ML estimates for known or invented materials (not first-principles results)

[ML-r²SCAN] AsCuGeHf (101) surface in P4/nmm, no. 129: surface energy = 1.40 J/m²